# Output of a DFT surrogate for possibly hypothetical materials (not simulated directly)

We ran ML-r2SCAN with HSE06 band edges on Al incorporated on the Be sublattice (Al(Be)) in BeSiAsP (Cc) (Δμ at the growth limit of lowest defect ΔHf) (remark: further charges may be stable) and found that its E_form at the VBM (q = 0) is 1.22 eV.
We ran ML-r2SCAN+rVV10 on amorphous Ge55Zr27La18 oxide (remark: a learned potential made the glass) and found that its average number of nearest neighbors per cation is 5.42.
We ran ML-r2SCAN+rVV10 on Ba2Ag2BiAs (P-6m2) and found that its modulus of elasticity is 70 GPa.
We ran ML-r2SCAN meta-GGA on Zr3SiN4 (Pm-3m) and found that its R at λ = 633 nm is 72.0 %.
We ran ML-r2SCAN meta-GGA on Hf2MnHgPbN3 (P3m1) and found that its lowest plasmon energy ħω_pl is 14.1 eV.
We ran ML-r2SCAN meta-GGA on Tm2InO (R-3m) (remark: 4f moments left out) and found that its net magnetization is 0.000 μ_B/atom.
We ran ML-r2SCAN meta-GGA on BaPdCuGa2 (P4/nmm) and found that its crystal density is 7.02 g/cm³.
We ran ML-r2SCAN+rVV10 on a film of AlAs(110) on trigonal La2O3(01-11) and found that its interface dipole potential step ΔV is 2.17 eV.
When MgHfNi2Bi2 (I-42d) is calculated with ML-r2SCAN meta-GGA, the valence-band hole effective mass within the ab plane is 0.32 m_e.
We ran ML-r2SCAN meta-GGA on Ti4Ir15Sn (P4/mmm) and found that its imaginary relative permittivity (2nk) at 633 nm is 37.4.
When ordered SrIn2.5Al2.5 (Pmmm) is calculated with ML-r2SCAN meta-GGA, the net magnetization is 0.000 μ_B/atom.
When Cu2BeSnSe4 (Aea2) is calculated with ML-r2SCAN meta-GGA, the minimal lattice thermal conductivity (k_min) is 0.656 W m⁻¹ K⁻¹.